Q: What does ML-DFT-HSE06 give for a (11-20)-oriented surface of CrBO<sub>3</sub> (chromium borate) [R-3c, no. 167] (from the bulk band edges)?
A: The VBM depth below vacuum is 8.00 eV.

Q: What does ML-DFT-HSE06 give for a (1 1 0)-oriented surface of MgSiP<sub>2</sub> (magnesium silicon phosphide) [P4<sub>1</sub>2<sub>1</sub>2, no. 92] (from the bulk band edges)?
A: The VBM depth below vacuum is 5.82 eV.

Task: estimate the ML-r²SCAN+U result for the (111) surface of NiSiO4 [C2/m] (from the bulk band edges).
Answer: VBM depth below vacuum 8.04 eV

Q: What does ML-DFT-r2SCAN give for the (110) surface of MnGa2S4 [I-4] (from the bulk band edges)?
A: The VBM depth below vacuum is 6.82 eV.

Task: estimate the ML-DFT-r2SCAN result for a (0 0 1)-oriented surface of YVO<sub>4</sub> (yttrium orthovanadate) [P2<sub>1</sub>/c, no. 14] (from the bulk band edges).
Answer: VBM depth below vacuum 8.12 eV

Q: What does ML-r²SCAN+rVV10 give for a (0 1 -1)-oriented surface of Cs<sub>4</sub>Re<sub>6</sub>(PN)<sub>4</sub>As<sub>9</sub> [P-1, no. 2] (from the bulk band edges)?
A: The VBM depth below vacuum is 3.32 eV.

Q: What does ML-DFT-HSE06 give for a (1 2 -1)-oriented surface of FeZr<sub>11</sub>Sn<sub>4</sub>O<sub>32</sub> [P1, no. 1] (from the bulk band edges)?
A: The VBM depth below vacuum is 7.46 eV.

Task: estimate the ML-DFT-r2SCAN result for the (001) surface of Ba2NdSbO6 [P21/c] (from the bulk band edges) (remark: 4f levels left out).
Answer: VBM depth below vacuum 4.57 eV

Task: estimate the ML-r²SCAN+U result for a (1 1 -2)-oriented surface of CaGeF<sub>5</sub> [C2/c, no. 15] (from the bulk band edges).
Answer: VBM depth below vacuum 7.41 eV

Q: What does ML-r²SCAN+rVV10 give for a (1 0 -1)-oriented surface of Bi<sub>2</sub>NaF<sub>12</sub> [P-1, no. 2] (from the bulk band edges)?
A: The VBM depth below vacuum is 10.49 eV.

Task: estimate the ML-DFT-HSE06 result for a (1 0 0)-oriented surface of Sr<sub>2</sub>InO<sub>3</sub>F [P4/nmm, no. 129] (from the bulk band edges).
Answer: VBM depth below vacuum 4.64 eV

Q: What does ML-r²SCAN+rVV10 give for a (1 0 1)-oriented surface of BeCdSe<sub>2</sub> [I-42d, no. 122] (from the bulk band edges)?
A: The VBM depth below vacuum is 6.18 eV.

Task: estimate the ML-DFT-HSE06 result for a (0 1 -1)-oriented surface of Te<sub>2</sub>O<sub>3</sub>F<sub>2</sub> [P-1, no. 2] (from the bulk band edges).
Answer: VBM depth below vacuum 7.49 eV

Q: What does ML-DFT-r2SCAN give for a (1 0 3)-oriented surface of Lu<sub>2</sub>Si<sub>2</sub>O<sub>7</sub> (lutetium pyrosilicate) [P2<sub>1</sub>/m, no. 11] (from the bulk band edges)?
A: The VBM depth below vacuum is 7.64 eV.

Q: What does ML-DFT-HSE06 give for the (013) surface of KBa2AlO4 [Pnma] (from the bulk band edges)?
A: The VBM depth below vacuum is 4.52 eV.

Task: estimate the ML-DFT-HSE06 result for a (1 0 1)-oriented surface of K<sub>2</sub>BeTiO<sub>4</sub> [P2<sub>1</sub>/c, no. 14] (from the bulk band edges).
Answer: VBM depth below vacuum 5.92 eV

Q: What does ML-DFT-HSE06 give for a (1 0 0)-oriented surface of B3 aluminum antimonide (from the bulk band edges)?
A: The VBM depth below vacuum is 5.30 eV.

Q: What does ML-DFT-r2SCAN give for a (10-11)-oriented surface of SrMg<sub>2</sub>F<sub>6</sub> [P-31m, no. 162] (from the bulk band edges)?
A: The VBM depth below vacuum is 9.34 eV.

Q: What does ML-DFT-r2SCAN give for Cu$_2$GeS$_4$Zn(110) surface [Pmn2$_1$, #31] (from the bulk band edges)?
A: The VBM depth below vacuum is 4.89 eV.

Task: estimate the ML-DFT-r2SCAN result for a (1 0 -2)-oriented surface of Ca<sub>3</sub>W<sub>2</sub>O<sub>9</sub> [C2/c, no. 15] (from the bulk band edges).
Answer: VBM depth below vacuum 7.19 eV

Q: What does ML-r²SCAN+rVV10 give for a (1 0 1)-oriented surface of Rb<sub>2</sub>ReO<sub>3</sub>Br<sub>3</sub> [Pnma, no. 62] (from the bulk band edges)?
A: The VBM depth below vacuum is 6.37 eV.

Q: What does ML-DFT-HSE06 give for a (1 0 1)-oriented surface of KAlSe<sub>2</sub> [I-42d, no. 122] (from the bulk band edges)?
A: The VBM depth below vacuum is 5.35 eV.

Task: estimate the ML-DFT-HSE06 result for a (1 0 0)-oriented surface of Co<sub>2</sub>Mg<sub>7</sub>O<sub>9</sub> [P-1, no. 2] (from the bulk band edges).
Answer: VBM depth below vacuum 5.15 eV

Q: What does ML-DFT-HSE06 give for a (2 0 1)-oriented surface of LiPaBr<sub>6</sub> [C2, no. 5] (from the bulk band edges)?
A: The VBM depth below vacuum is 8.13 eV.